Surrogate-model predictions

Crystal; Symmetry; System; Functional; Migration barrier [eV]
zinc-blende aluminum arsenide; -; nickel diffusing interstitially, charge state +1; ML-r2SCAN; 0.38
bixbyite scandium(III) oxide; -; vacancy-assisted diffusion of substitutional sodium on scandium sites, charge state -5; ML-estimated r2SCAN; 2.33
bixbyite indium sesquioxide; -; chromium diffusing interstitially, charge state +4; ML-HSE06; 1.19
zinc-blende boron arsenide; -; bromine diffusing interstitially, charge state -1; ML-estimated HSE06; 1.54
SiC; P63mc; Mn migration by the interstitial mechanism, 4H, charge +2; estimated r2SCAN; 2.89
Al2O3; R-3c; Mn migration by the interstitial mechanism, corundum, charge +4; ML-estimated r2SCAN; 3.62
rock-salt magnesia; -; germanium diffusing interstitially, charge state +4; estimated r2SCAN; 2.44
orthorhombic disilicon dinitride oxide; -; tungsten diffusing interstitially, charge state +3; ML-predicted HSE06; 1.2
ZnO; P63mc; Y migration by the vacancy mechanism, wurtzite, on Zn's site, paired with a vacancy of Zn, charge -1; estimated HSE06; 1.32
orthorhombic yttrium trifluoride; -; gold diffusing interstitially, charge state +1; estimated r2SCAN; 1.25
wurtzite aluminum nitride; -; phosphorus diffusing interstitially, charge state +5; surrogate r2SCAN; 3.14
zinc-blende ZnTe; -; magnesium diffusing interstitially, charge state +2; ML-estimated r2SCAN; 0.75
WS2; P63/mmc; In migration by the interstitial mechanism, bulk 2H, charge +1; surrogate HSE06; 1.36
diamond-cubic silicon; -; gold diffusing interstitially, charge state -1; ML-predicted HSE06; 0.69
CdTe; F-43m; C migration by the vacancy mechanism, zinc-blende, on Te's site, paired with a vacancy of Te, charge -2; estimated r2SCAN; 2
monoclinic zirconium oxide; -; iron diffusing interstitially, charge state +2; ML-estimated HSE06; 3.16
WSe2; P63/mmc; Ni migration by the interstitial mechanism, bulk 2H, charge +1; ML-estimated r2SCAN; 0.78
Cu2O; Pn-3m; Be migration by the interstitial mechanism, cuprite, charge 0; ML-predicted HSE06; 0.83
polar orthorhombic hafnium dioxide; -; vacancy-assisted diffusion of substitutional phosphorus on oxygen sites, charge state -1; surrogate HSE06; 2.89
ordered zinc-blende Si₀.₅Ge₀.₅; -; magnesium diffusing interstitially, charge state 0; estimated r2SCAN; 1.41
rhombohedral lithium tantalate; -; vacancy-assisted diffusion of substitutional nitrogen on oxygen sites, charge state -1; ML-HSE06; 3.38
wurtzite beryllia; -; bromine diffusing interstitially, charge state -1; ML-estimated HSE06; 1.81
zinc-blende gallium(III) phosphide; -; oxygen diffusing interstitially, charge state -2; surrogate r2SCAN; 1.78
ordered zinc-blende In₀.₅Ga₀.₅As; -; aluminum diffusing interstitially, charge state +1; surrogate HSE06; 1.03
zinc-blende ZnS; -; tantalum diffusing interstitially, charge state +2; ML-estimated r2SCAN; 1.22
zircon-type ZrSiO₄; -; vacancy-assisted diffusion of substitutional selenium on oxygen sites, charge state +2; estimated r2SCAN; 2.78
zinc-blende boron nitride; -; germanium diffusing interstitially, charge state 0; estimated r2SCAN; 1.75
zinc-blende indium(III) phosphide; -; vacancy-assisted diffusion of substitutional molybdenum on indium sites, charge state 0; ML-predicted HSE06; 2.11
fcc elemental silver; -; vacancy-assisted diffusion of substitutional tin on silver sites; ML-estimated r2SCAN; 0.62
SiO2; P3221; Pd migration by the interstitial mechanism, α-quartz, charge +2; surrogate r2SCAN; 0.51
wurtzite gallium(III) nitride; -; rhenium diffusing interstitially, charge state +2; ML-r2SCAN; 1.36
fluorite-type calcium fluoride; -; sulfur diffusing interstitially, charge state -2; ML-r2SCAN; 1.1